Surrogate-model predictions for materials that may not exist (not calculations).

With an ML model of the study of adsorption in HSE06+D4 (starting from r2SCAN's structures), we obtain for the (001) surface of monoclinic La₂GeSi₂ (space group C2/m) an adsorption energy of F by HSE06+D4 of -1.89 eV.
With an ML model of the study of adsorption in HSE06 (starting from r2SCAN's structures), we obtain for the (001) surface of tetragonal BaMnRuP₂ (space group P4/nmm) an adsorption energy of S by HSE06 of -1.74 eV.